Ag2MgSiSe4 (I-42m, #121) by ML-HSE06 -> formation energy -0.64 eV/atom